These calculated values have been blurred a little, so none is exact

The nearest-neighbour configuration of Si on the B sublattice and Si occupying one B site in bulk hexagonal BN was studied in approximate HSE06, where its neutral complex dissociation energy equals 0.77 eV.
The interstitial Cr atom in charge state +2 in α-quartz SiO2 (unpaired electrons: 4) was studied in approximate r2SCAN, where its diffusion barrier (along [0 0 1]) equals 0.14 eV.
Zr in interstitial configuration in the 0 charge state in GaP in F-43m (zinc-blende, unpaired electrons: 2) was studied in approximate r2SCAN, where its migration enthalpy (in all three dimensions) equals 2.21 eV.
Within approximate HSE06, the B_Al-Ga_Al pair in wurtzite AlN is found to have a pair binding energy (B_Al(0) + Ga_Al(0) → B_Al–Ga_Al(0)) of 0.6 eV.
Within approximate HSE06, Ga on interstitial sites in charge state +1 in bulk 2H-MoS2 (remark: r2SCAN's barrier changed by -0.12 eV from the smaller supercell to the larger, so it may not be converged in the cell's size) is found to have a migration barrier (within the (0 0 1) plane) of 1.29 eV.
The F-on-O substitution as a nearest neighbour of a single Sr atom replacing Zr in monoclinic ZrO2 in P21/c was studied in approximate HSE06, where its energy lowering upon pairing, F_O(+1) + Sr_Zr(-2) → F_O–Sr_Zr(-1) equals 0.64 eV.
Within approximate HSE06, Si on the La sublattice adjacent to N occupying one O site in hexagonal La2O3 (remark: N_O–Si_La(+6) may not be converged; the host may rearrange around N_O(+5); N_O(+5) may not be converged) is found to have a binding energy (positive if they attract) (N_O(+5) + Si_La(+1) → N_O–Si_La(+6)) of 0.77 eV.
Within approximate HSE06, arsenic substituting for silicon paired with phosphorus on the silicon site in 4H-SiC in P63mc is found to have a neutral complex dissociation energy of 0.01 eV.
An extra, interstitial N atom paired with an extra, interstitial N atom in wurtzite GaN in P63mc was studied in approximate HSE06, where its energy lowering upon pairing, N_i(0) + N_i(0) → N_i–N_i(0) equals 1.29 eV.
A C atom occupying a N site next to the N vacancy in Si2N2O in Cmc21 was studied in approximate HSE06 (remark: C_N–v_N can rearrange into a lower defect), where its position of the -1/-2 level above the VBM equals 4.34 eV.
Within approximate HSE06, a nearest-neighbor pair of a missing arsenic atom and substitutional oxygen on the arsenic sublattice in B3 AlAs (remark: the host may rearrange around O_As–v_As(+2); O_As–v_As can rearrange into a lower defect) is found to have a binding energy (Fermi level at the valence band's top) of 0.1 eV.
Within approximate HSE06, C substituting for N with the N monovacancy as its nearest neighbour in β-Si3N4 is found to have a binding energy (positive if they attract) (C_N(-1) + v_N(-1) → C_N–v_N(-2)) of -0.25 eV.
The first-neighbour pair formed by N occupying one O site and the N-on-O substitution in crystalline InGaZnO4, with Ga and Zn ordered in rows was studied in approximate HSE06, where its location of ε(+1/-1) above the valence band edge equals 2.44 eV.
Within approximate HSE06, a complex of C on the S sublattice and the Ta_W substitutional defect at nearest-neighbour separation in 2H-WS2 in P63/mmc is found to have a binding energy of the complex formed via C_S(0) + Ta_W(-1) → C_S–Ta_W(-1) of 0.32 eV.
Within approximate HSE06, an empty Se lattice site with an interstitial H atom as its nearest neighbour in zinc-blende ZnSe in F-43m is found to have a binding energy for all-neutral constituents of 1.76 eV.
Within approximate HSE06, Si on Hf's site next to Ta on Hf's site in Hf0.5Zr0.5O2 in hafnia's polar orthorhombic form, with Hf and Zr in alternate (001) planes is found to have a binding energy for E_F pinned at mid-gap of 0.18 eV.
Migration of interstitial palladium in Al2O3 in C2/m (θ-phase, charge +2) was studied in approximate HSE06, where its migration barrier (along [0 1 0]) equals 1.44 eV.
Ag_Mo–V_Mo pair in bcc Mo was studied in approximate r2SCAN, where its migration barrier (in all three dimensions) equals 1.5 eV.
Substitutional F on the O sublattice next to Mg on the Ga site in β-Ga2O3 was studied in approximate HSE06, where its binding energy (positive if they attract) (F_O(+1) + Mg_Ga(0) → F_O–Mg_Ga(+1)) equals 0.34 eV.
Within approximate HSE06, a single Nb atom replacing Hf adjacent to a vacancy left by a missing Hf atom in monoclinic HfO2 in P21/c (remark: Nb_Hf–v_Hf(-4) may not be converged; Nb_Hf–v_Hf(-5) may not be converged; Nb_Hf–v_Hf can rearrange into a lower defect; at or just beyond a band edge in HSE06) is found to have a -4/-5 level below the conduction band minimum of 0.03 eV.
Within approximate HSE06, the B-on-Ga substitution adjacent to the V_As defect in ZB GaAs (remark: B_Ga–v_As can rearrange into a lower defect; v_As can rearrange into a lower defect) is found to have a pair binding energy (B_Ga(0) + v_As(+1) → B_Ga–v_As(+1)) of 0.66 eV.
The -1 state of Al_Mg bound to a nearest-neighbour Mg vacancy in MgO in Fm-3m (rock-salt) was studied in approximate r2SCAN, where its kinetic barrier to long-range diffusion (in all three dimensions) equals 2.28 eV.
Substitutional Ru on the Rh sublattice diffusing with a Rh vacancy in Rh (fcc) was studied in approximate r2SCAN, where its rate-limiting migration barrier (in all three dimensions) equals 1.82 eV.
Y at a Sn site paired with an O vacancy in litharge-type SnO was studied in approximate HSE06 (remark: Y_Sn–v_O(+3) has rearranged away from the named sites), where its binding energy (positive if they attract) (Y_Sn(+1) + v_O(+2) → Y_Sn–v_O(+3)) equals -0.21 eV.
Within approximate HSE06, the Se_Si-V_Si complex in diamond cubic Si in Fd-3m is found to have a binding energy in the neutral charge state of 3.17 eV.
Within approximate HSE06, a complex of Hf substituting for Al and Hf substituting for Al in rhombohedral perovskite LaAlO3 is found to have a reaction energy gain for Hf_Al(+1) + Hf_Al(+1) → Hf_Al–Hf_Al(+2) of 0.43 eV.
Mg on C's site next to interstitial H in diamond (C) was studied in approximate HSE06, where its binding energy at E_F = mid-gap equals 3.67 eV.
Within approximate HSE06, N on the O sublattice and P occupying one Ge site side by side in quartz-type GeO2 is found to have a +1/0 thermodynamic level (from VBM) of 1.9 eV.
Within approximate r2SCAN, mobile interstitial Ru, q = +4 in SrTiO3 in I4/mcm (tetragonal, unpaired electrons: 2) (remark: The search reached its limit of time before it had tried every likely hop, so a lower path is likelier than usual; The test that the top is a first-order saddle didn't settle) is found to have a migration energy (in all three dimensions) of 0.96 eV.
The N_O substitutional defect and Mg occupying one In site on neighbouring sites in bixbyite In2O3 in Ia-3 was studied in approximate HSE06, where its reaction energy gain for Mg_In(-1) + N_O(0) → Mg_In–N_O(-1) equals -0.14 eV.
C at a P site paired with Zn at an In site in zinc-blende InP was studied in approximate HSE06 (remark: C_P–Zn_In(+3) has rearranged away from the named sites; C_P–Zn_In(+2) can rearrange into a lower defect; the host may rearrange around C_P–Zn_In(+2); at or just beyond a band edge in HSE06), where its thermodynamic +3/+2 level above the valence band equals 0.15 eV.
Fluorine migration by the interstitial mechanism in ZnO in P63mc (wurtzite, charge -1) was studied in approximate HSE06, where its energy barrier for diffusion (excluding formation) (within the (0 0 1) plane) equals 0.9 eV.